Machine-learning estimates, not calculations

{"formula": "monoclinic HfO2", "case": "B on the Hf sublattice in the first coordination shell of one F atom in an interstitial position", "xc": "ML-HSE06", "binding energy (positive if they attract) (between neutral defects) [eV]": 1.84}
{"formula": "α-quartz SiO2", "sg": "P3221", "case": "nearest-neighbor pair of a hydrogen interstitial and phosphorus on the oxygen site", "xc": "ML-HSE06", "complex binding energy, P_O(+2) + H_i(+1) → P_O–H_i(+3) [eV]": -0.81}
{"formula": "ZB GaAs", "case": "interstitial F atom next to one Li atom in place of a host Ga atom", "xc": "surrogate HSE06", "binding energy (positive if they attract) (Li_Ga(-2) + F_i(-1) → Li_Ga–F_i(-3)) [eV]": -0.32}
{"formula": "diamond cubic Si", "sg": "Fd-3m", "case": "interstitial C next to interstitial Cl", "xc": "surrogate HSE06", "binding energy of the pair in charge state 0 [eV]": 2.15}
{"formula": "monoclinic ZrO2", "sg": "P21/c", "case": "Ba on Zr's site next to Ti on Zr's site", "xc": "estimated HSE06", "binding energy (positive if they attract) (between neutral defects) [eV]": 1.01}
{"formula": "beta-Ga2O3", "case": "N atom occupying an O site paired with a Sn atom occupying a Ga site", "xc": "estimated HSE06", "defect-pair binding energy for N_O(-1) + Sn_Ga(+1) → N_O–Sn_Ga(0) [eV]": 0.77}
{"formula": "bixbyite In2O3", "case": "Be substituting for In and the Re_In substitutional defect side by side", "xc": "surrogate HSE06", "neutral-state association energy [eV]": 2.21}
{"formula": "wurtzite GaN", "case": "Ta_Ga-Mn_i pair", "xc": "surrogate HSE06", "binding energy (positive if they attract) (Ta_Ga(+1) + Mn_i(0) → Ta_Ga–Mn_i(+1)) [eV]": 0.83}
{"formula": "wurtzite ZnO", "case": "substitutional Ga on the Zn sublattice next to a Mn atom at an interstitial site", "xc": "surrogate HSE06", "energy lowering upon pairing, Ga_Zn(+1) + Mn_i(+1) → Ga_Zn–Mn_i(+2) [eV]": -0.52}
{"formula": "hexagonal BN", "case": "Mg replacing a B atom beside F in place of one N atom", "xc": "estimated HSE06", "binding energy when E_F lies at the conduction band's bottom [eV]": 2.13}
{"formula": "zinc-blende SiGe", "sg": "F-43m", "case": "Au_Ge-B_Ge pair, an ordered alloy", "xc": "ML-HSE06", "complex binding energy, Au_Ge(0) + B_Ge(-1) → Au_Ge–B_Ge(-1) [eV]": 0.04}
{"formula": "rhombohedral LaAlO3", "sg": "R-3c", "case": "single Mg atom replacing Al directly beside P occupying one La site", "xc": "ML-predicted HSE06", "equilibrium binding energy at the valence band's top [eV]": 0.57}
{"formula": "4H-SiC", "case": "Co atom at an interstitial site beside Sb on the C site", "xc": "ML-HSE06", "Fermi-level-dependent binding energy at the conduction band's bottom [eV]": 0.79}
{"formula": "β-Si3N4", "case": "complex of substitutional Hf on the Si sublattice and a V_Si vacancy", "xc": "ML-predicted HSE06", "binding energy with pair and constituents neutral [eV]": 1.34}
{"formula": "θ-Al2O3", "sg": "C2/m", "case": "P_Al-Al_i complex", "xc": "ML-predicted HSE06", "binding energy evaluated at the conduction band's bottom [eV]": 4}